All values below are estimates from a machine-learned model of what the named method would give, not calculations or measurements. Some random noise has been added.

Here the segregation energy (minimum dopant energy over interface sites minus its energy within the semiconductor) for niobium on SiGe(110) with substitutional Se at the interface (remark: an idealized interface) is given by ML-predicted r2SCAN as -2.3 eV.
System: the Bi_Si substitutional defect where LaGa₂ meets silicon(100) (remark: an idealized interface); functional: ML-predicted r2SCAN; segregation energy per dopant atom: about -1.35 eV.
At the ML-predicted r2SCAN level, the interface segregation energy (referenced to the dopant inside the semiconductor, negative if the best interface site attracts it) for the In-on-Ge substitution at the germanium(100) face beneath a layer of Ti₅Ge₃ (Mn5Si3 type) (remark: an idealized interface) is -1.0 eV.
With ML-predicted r2SCAN, the segregation energy per dopant atom for HfW₂ on silicon(110) with In occupying one Si site at the interface (remark: an idealized interface) is -1.6 eV.
In the ML-predicted r2SCAN description of a single Al atom replacing Si at the plane of contact between europium disilicide and silicon(100) (remark: an idealized interface), the dopant segregation energy is about -1.2 eV.
ML-predicted r2SCAN puts the segregation energy (minimum dopant energy over interface sites minus its energy within the semiconductor) for substitutional Sb on the Si site at the interface of silicon(100) with an overlayer of AuCu (relaxed from COD 9004223) (remark: an idealized interface) at -0.65 eV.
In the case of the B_Si substitutional defect at the boundary between silicon(100) and a film of lanthanum monogermanide (relaxed from COD 7222537) (remark: an idealized interface), the bulk-to-interface segregation energy from ML-predicted r2SCAN is -0.56 eV.
With ML-predicted r2SCAN, the interface segregation energy (referenced to the dopant inside the semiconductor, negative if the best interface site attracts it) for N occupying one Si site sitting between the Ta₂AlC film and the silicon(100) surface (remark: an idealized interface) is -3.1 eV.
What does ML-predicted r2SCAN give for the segregation energy per atom (most stable interface position minus a position inside the semiconductor) of substitutional N on the Si site at the interface that SiGe(100) forms with tungsten (remark: an idealized interface)? about -2.95 eV.
Q: What is the ML-predicted r2SCAN dopant segregation energy (best interface site relative to the semiconductor interior, negative if the interface is preferred) for the Bi-on-Ge substitution at the interface that germanium(100) forms with trinickel silicide (remark: an idealized interface)? A: -1.52 eV.
For the yttrium/SiGe(100) heterointerface hosting the Bi-on-Si substitution (remark: an idealized interface), we find the ML-predicted r2SCAN segregation energy (negative when the best interface site is more stable than a site inside the semiconductor) to be -0.98 eV.
Next is N substituting for Si at the interface that silicon(110) forms with YAu (remark: an idealized interface), where ML-predicted r2SCAN puts the interface segregation energy (lowest-energy interface site minus semiconductor bulk site) at about -3.9 eV.
